Estimated by a model fitted to DFT

With surrogate r2SCAN+rVV10, we obtain for LaSb(100) on a GeS(100) substrate (remark: this method failed a lab check: work of separation) a work of separation of 0.66 J/m².